Estimates, from a fitted model

For each compound: ML-estimated band gap E_g [eV]; ML-estimated Debye temperature [kelvins]
Nd2NiIr0.9Ru0.1O6 = 0.56 370
CsBa2SnTe4Cl = 1.48 140
Tl2InP2S7 = 2.41 180
Sr4GaSbO8 [Cmmm] = 4.15 440
K4SiWF12 = 2.72 270
Ag2Pb0.5Cd0.5I4 = 2.40 99
Cd0.83Co0.17O = 2.03 330
Cd3As1.7P0.3 = 0.12 190
EuBr2O4 = 2.63 200
Al0.9Er0.1N = 5.13 770
Mo0.9W0.1Te2 = 0.85 200
EuCd2P1.94As0.06 = 1.21 260
Ag1.96Tl0.04HgSnS4 = 1.40 180
K2OsI6 [Fm-3m] = 1.32 100
Yb2ZnS4 [Fd-3m] = 2.44 270
MnAg2SnS4 = 1.87 210
NiCl1.92Br0.08 [R-3m] = 3.40 230
Rb2Sn0.99Ga0.01Cl5.97 = 4.33 150
K3LaV2S7.2Te0.8 = 1.70 200
Mg3PdO8B1.99As0.01 = 2.41 630
Ba3Sm6Co3NiO16 = 2.12 360
SmCr0.8Fe0.2O3 = 2.28 510
Ba3As2TeSe8 = 1.44 180
Cu1.222Al0.06Ga5.127Se7.591 = 1.84 260